Surrogate-model predictions

Compound & Method & Remark & Work of separation [J/m²] \\
\hline
PtAl(110) on a ZnAl$_2$S$_4$(110) substrate & ML-r2SCAN+rVV10 & this method failed a lab check: work of separation & 1.2 \\
Pt(111)/NbSi$_2$(11−21) interface & ML-r2SCAN+rVV10 & this method has passed no lab check, and failed one on pairs that react & 4.7 \\
WC(11-20) on a ferroelectric orthorhombic HfO$_2$(210) substrate & ML-r2SCAN+rVV10 & this method failed a lab check: work of separation & 2.5 \\
CuAu(101) on Sc-ended ScB2(11−21) (aluminium diboride structure) & ML-r2SCAN+rVV10 & this method has passed no lab check, and failed one on pairs that react & 2.4 \\
NaRhO$_2$(0001) on a CrBr$_3$(0001) substrate & ML-r2SCAN+rVV10 & - & 0.6 \\
SiS$_2$(010) on a Ca$_2$ZnN$_2$(001) substrate & ML-r2SCAN+rVV10 & - & 0.3 \\
I4/m CsAgO(110) on Cmc21 Cs2Se3(010) & ML-r2SCAN+rVV10 & - & 0.3 \\
Ta$_5$B$_6$(010) on a RbLaSe$_2$(10-14) substrate & ML-r2SCAN+rVV10 & this method failed a lab check: work of separation & 1.1 \\
Sb(0001) on BaF2(111) (fluorite structure) & ML-r2SCAN+rVV10 & this method failed a lab check: a work of adhesion's change between two substrates & 0.2 \\
ScAs(100) on a Zr$_5$Si$_3$(10-10) substrate & ML-r2SCAN+rVV10 & - & 2.4 \\
LaNi$_2$(111) on a ZrTe$_2$(0001) substrate & ML-r2SCAN+rVV10 & - & 1.4 \\
DyH$_2$(111) on a CaMg$_2$As$_2$(0001) substrate & ML-r2SCAN+rVV10 & this method failed a lab check: work of separation & 0.9 \\